Rough figures, taken from calculations and perturbed at random.

Within approximate r2SCAN, the segregation energy per defect for a Σ19(116) grain boundary in Cu, second form, with C in hole 3 and C for its roomy atom and its tight atom taken out comes to -1.2 eV.
Approximate LDA (VASP, on a learned potential's structure) puts the segregation energy per defect for a Σ9(114) grain boundary in Mo with O at interstitial site 1, C at interstitial site 2 and C at the tight substitutional site at -1.77 eV.
The entry for a Σ13(510) grain boundary in Mo with S for its roomy atom records the approximate r²SCAN (VASP, on a learned potential's structure, coarse mesh, grain ang: 14, relaxed ang: 10) segregation energy per defect as about -1.25 eV.
At the approximate LDA (Quantum ESPRESSO, on a learned potential's structure) level, the segregation energy per defect for a (112̄3) grain boundary in Ru with S at interstitial site 2 and a vacancy at the expanded site is -2.98 eV.
We consider a (101̄1) grain boundary in Ru with interstitial S at site 2, for which the approximate LDA (Quantum ESPRESSO, on a learned potential's structure, mesh ang: 32) segregation energy per defect is about -1.02 eV.
Entry for a Σ13(510) grain boundary in W with P in hole 3: approximate r2SCAN segregation energy per defect = -2.0 eV.
Note that the approximate r²SCAN (Ansatz, on a learned potential's structure, mesh ang: 32, spin orbit: True) segregation energy per defect for a Σ3(112) grain boundary in W with N in hole 1 is -2.04 eV.
The approximate LDA (VASP, on a learned potential's structure) prediction for the segregation energy per defect of a (11-22) grain boundary in Ru with S in hole 1 is -1.1 eV.
Approximate LDA (VASP, on a learned potential's structure) | Cu Σ3(112) GB + V_Cu (loose site, 2× cell) | segregation energy per defect | -0.01 eV
The segregation energy per defect for Ir Σ3(111) GB + C (interstitial, site 1), according to approximate r2SCAN, is about -0.67 eV.
What does approximate r²SCAN (Ansatz, relaxing) give for the segregation energy per defect of a Σ7(123) grain boundary in Mo with S at interstitial site 1, C at interstitial site 3 and substitutional S at the tight site? about -2.2 eV.
